Estimates for ideal, clean interfaces

1. P42/mnm MoO2(100) covered by P6/mmm ScB2(0001): estimated r²SCAN+rVV10 work of separation 4.13 J m-2
2. Fm-3m VH2(111) covered by Pm-3m ScRh3(100): estimated r²SCAN+rVV10 work of separation 3.7 J m-2
3. F-43m CuBr(111)A covered by Im-3m W(110): estimated r²SCAN+rVV10 (remark: this method failed a lab check: work of separation) work of separation 1.72 J m-2
4. P-3m1 PtTe2(0001) on R-3m RbDyO2(0001): estimated r²SCAN+rVV10 (remark: this method failed a lab check: work of separation) work of separation 0.29 J m-2
5. P42/nmc HfO2(100) covered by P63/m Ti3Se4(10-10): estimated r²SCAN+rVV10 (remark: this method failed a lab check: work of separation) work of separation 1.7 J m-2
6. Cmcm SrSn(010) covered by I4/mmm NbGa3(101): estimated r²SCAN+rVV10 work of separation 1.29 J m-2
7. P-3m1 Cs2PtC2(10-10) covered by Pnma CaZrO3(100): estimated r²SCAN+rVV10 work of separation 0.36 J m-2
8. Ba(110) on LiTaO3(11−20) (lithium niobate structure): estimated r²SCAN+rVV10 (remark: this method failed a lab check: a work of adhesion's change between two substrates) work of separation 1.36 J m-2